formula	symmetry	case	functional	lattice thermal conductivity at a crystallite size of 100 nm [W m⁻¹ K⁻¹]
Sr$_3$Ge$_2$O$_7$	I4/mmm, no. 139	T = 300 K	ML-r2SCAN	5